Si₀.₇₁Mg₀.₂₂B₀.₀₇OxNy glass (N/(N+O) = 0.39) | ML-r²SCAN+rVV10 (remark: a learned potential made the glass) | dens.: 2.71 g/cm3
Nb₂ZrC₂ (R3̄m) | ML-r²SCAN | B_0: 229 GPa
Ba₃Lu₂IrO₉ (C2) | ML-r²SCAN | electron effective mass m*: 3.4 mₑ
V₂H₆C₄Br₃O₆ (C2/c) | ML-r²SCAN+rVV10 | electron effective mass m*: 18.1 mₑ